a-SiO2 with a crystalline NbZrC2 metal gate | ML-r2SCAN meta-GGA (remark: a learned potential made the glass; this method failed a lab check) | effective work function: 3.89 eV
Ta(110) on CeO2(111) | ML-r2SCAN+rVV10 (remark: this method failed a lab check) | work of separation: 2.92 J/m²
β-Ga2O3/β-AlGaO3 on β-Al0.75Ga1.25O3(010) | an ML model of a dielectric-dependent hybrid with spin–orbit coupling (remark: this method failed a lab check) | electron barrier from the first layer into the second: 1.14 eV
Mg3HgS4 (Pmn21), Co_Mg defect | ML-r2SCAN with HSE06 band edges (remark: further charges may be stable) | transition level above valence band (0/-1): 3.21 eV